A fitted model's guesses for possibly hypothetical materials (not calculations).

With ML-RPBE, we obtain for La<sub>3</sub>N(0 1 0) (space group Pnma) an E<sub>ad</sub> of H using RPBE of -0.8 eV.

With an ML model of the study of adsorption in HSE06 (starting from r²SCAN's structures), we obtain for the (102) surface of Ti3C2Sb (space group P2/m) an E<sub>ad</sub> of H using HSE06 of -0.5 eV.